At the ML-r²SCAN+U shifted to the HSE06 gap level, MnNa2F6 (space group P-3) shows an ordinary-ray index of refraction at a wavelength of 589 nm of 1.59.

At the ML-r²SCAN+U shifted to the HSE06 gap level, IrCu2Fe2IO10 (space group P31c) shows an ordinary-ray index of refraction at a wavelength of 589 nm of 2.52.